crystal & method & segregation free energy at grain boundaries (ΔF$_{seg}$) [eV] \\
\hline
Ti with B in solid solution (500 K) & ML-r2SCAN & -0.42 \\